Estimated by a model fitted to DFT

crystal  space group  case  functional  result
monoclinic HfO2  -  As_O-Ta_Hf complex  surrogate HSE06  fixed-charge binding energy for As_O(-1) + Ta_Hf(-1) → As_O–Ta_Hf(-2) 0.44 eV
zinc-blende GaAs  F-43m  substitutional W on the Ga sublattice beside Al substituting for Ga  ML-predicted HSE06  pair binding energy at total charge +2 -0.03 eV
silicon  -  complex of a Cl_Si substitution and an O interstitial  estimated HSE06  binding energy (attraction positive) for Cl_Si(+1) + O_i(0) → Cl_Si–O_i(+1) 0.83 eV